Estimates for ideal, clean interfaces

zinc blende-type SiC (110)–La (111) interface
functional: estimated r²SCAN+rVV10
remark: this method failed its lab check
work of separation (WoS): 2.95 J m-2

P4/mmm MnPt(001) on Fd-3m CoAl2O4(100)
functional: estimated r²SCAN+rVV10
remark: this method failed a lab check: work of separation
work of interfacial separation: 2.74 J m-2

cubic CaS (100) on top of rhombohedral NaErS₂ (0001)
functional: estimated r²SCAN+rVV10
work of interfacial separation: 0.34 J m-2

hexagonal Hf (0001) on top of tetragonal CuAl₂ (211)
functional: estimated r²SCAN+rVV10
work of interfacial separation: 3.57 J m-2

trigonal Ta₂C (10-10) on top of wurtzite-stannite Cu₂MgSiS₄ (110)
functional: estimated r²SCAN+rVV10
remark: this method failed a lab check: work of separation
work of interfacial separation: 2.44 J m-2

orthorhombic P (010) on top of cubic Ar (111)
functional: estimated r²SCAN+rVV10
work of interfacial separation: 0.15 J m-2

tetragonal NbPd₃ (101) on top of orthorhombic V₃B₄ (001)
functional: estimated r²SCAN+rVV10
work of interfacial separation: 4.7 J m-2

wurtz-stannite Cu₂MgSiSe₄ (110) on top of tetragonal BaTe₂ (112)
functional: estimated r²SCAN+rVV10
work of interfacial separation: 0.63 J m-2